Crystal	Theory	Remark	ΦBn [eV]
TiZn2–3C-SiC(001) interface	ML-r2SCAN with HSE06 band edges	this method failed a lab check	0.28
Nb3Te on c-BN(001)	ML-r2SCAN with HSE06 band edges	this method failed a lab check	3.42
NbZn3–O-terminated diamond(110) interface	ML-r2SCAN with HSE06 band edges	this method failed a lab check	3.67
YRh5–InAlAs2(001) interface	ML-r2SCAN with HSE06 band edges	this method failed a lab check	0.46
Co–β-Ga2O3(100) interface	ML-r2SCAN with HSE06 band edges	this method failed a lab check	0.52
Ti2AlC on β-Ga2O3(100)	ML-r2SCAN with HSE06 band edges	this method failed a lab check	-0.01
PtGa2–AlGaSb2(110) interface	ML-r2SCAN with HSE06 band edges	this method failed a lab check	0.49
YSb–AlGaN2(10-10) interface	ML-r2SCAN with HSE06 band edges	this method failed a lab check	1.79
Be2Fe on GaN(10-10)	ML-r2SCAN with HSE06 band edges	this method failed a lab check	0.74
Mg2Au–GaP(001) interface	ML-r2SCAN with HSE06 band edges	this method failed a lab check	1.14
V3Pd–4H-SiC(0001) interface	ML-r2SCAN with HSE06 band edges	this method failed a lab check	0.97
LaZn5–Ge(001) interface	ML-r2SCAN with HSE06 band edges	this method failed a lab check	0.36